Compound  Theory  Remark  Hole Schottky barrier [eV]
cubic Cu(100) on a rhombohedral MgPSe3(0001) substrate  ML-r²SCAN+rVV10 with HSE06 band edges  this method failed a lab check  1.79